{"formula": "BaNb₂O₆", "sg": "C222₁", "case": "oxygen vacancy hopping, ion charge: -2, path: the easiest", "xc": "ML-HSE06 on a learned potential's paths", "barrier height for migration [eV]": 0.84}
{"formula": "Hg₄SSe₃", "sg": "P4̄3m", "case": "mercury diffusing interstitially, ion charge: 2, path: the easiest", "xc": "ML-HSE06 on a learned potential's paths", "barrier height for migration [eV]": 0.37}
{"formula": "Be2MnTa2O8", "sg": "C2/c", "case": "Be migration by the interstitial mechanism, charge: 2, path: the easiest", "xc": "ML-HSE06 on a learned potential's paths", "barrier height for migration [eV]": 1.11}
{"formula": "ScGa₃N₄", "sg": "Cmc2₁", "case": "nitrogen vacancy hopping, ion charge: -3, path: the easiest", "xc": "ML-r2SCAN on a learned potential's paths", "barrier height for migration [eV]": 1.60}
{"formula": "Pd6S", "sg": "P21/c", "case": "S migration by the vacancy mechanism, path: the easiest", "xc": "ML-r2SCAN on a learned potential's paths", "barrier height for migration [eV]": 1.54}
{"formula": "Cd4Te3N", "sg": "P-43m", "case": "Cd migration by the interstitial mechanism, charge: 2, path: the easiest", "xc": "ML-HSE06 on a learned potential's paths", "barrier height for migration [eV]": 0.43}
{"formula": "AgAlTe2", "sg": "I-42d", "case": "Ag migration by the vacancy mechanism, charge: 1, path: the easiest", "xc": "ML-HSE06 on a learned potential's paths", "barrier height for migration [eV]": 0.51}
{"formula": "Ho3CrB7", "sg": "Cmcm", "case": "B migration by the interstitial mechanism, path: the easiest", "xc": "ML-r2SCAN on a learned potential's paths", "barrier height for migration [eV]": 0.51}
{"formula": "Al₂S₃", "sg": "R3̄c", "case": "sulfur diffusing interstitially, path: the easiest", "xc": "ML-r2SCAN on a learned potential's paths", "barrier height for migration [eV]": 0.39}
{"formula": "Nd₄Ni₃O₈", "sg": "I4/mmm", "case": "neodymium diffusing interstitially, ion charge: 3, path: the easiest", "xc": "ML-r2SCAN+U on a learned potential's paths", "barrier height for migration [eV]": 4.02}
{"formula": "PdSbO₂", "sg": "R3̄m", "case": "oxygen vacancy hopping, path: the easiest", "xc": "ML-r2SCAN+U on a learned potential's paths", "barrier height for migration [eV]": 1.49}
{"formula": "BaSb₂O₆", "sg": "C222₁", "case": "oxygen vacancy hopping, ion charge: -2, path: the easiest", "xc": "ML-r2SCAN on a learned potential's paths", "barrier height for migration [eV]": 0.89}
{"formula": "SrCuO₂", "sg": "P4/mmm", "case": "oxygen vacancy hopping, path: the easiest", "xc": "ML-r2SCAN on a learned potential's paths", "barrier height for migration [eV]": 0.99}
{"formula": "Lu₃CoN", "sg": "Pm3̄m", "case": "nitrogen diffusing interstitially, path: the easiest", "xc": "ML-r2SCAN on a learned potential's paths", "barrier height for migration [eV]": 1.49}
{"formula": "NiSc₄N₃", "sg": "P4/mmm", "case": "scandium diffusing interstitially, path: the easiest", "xc": "ML-r2SCAN on a learned potential's paths", "barrier height for migration [eV]": 1.21}
{"formula": "KLi2PS4", "sg": "I-42m", "case": "S migration by the interstitial mechanism, path: the easiest", "xc": "ML-HSE06 on a learned potential's paths", "barrier height for migration [eV]": 0.52}